tetragonal Cu2LuGdO2S2 in P4mm, temperature: 300 K by ML-r2SCAN => median heat-carrier lifetime 2.1 ps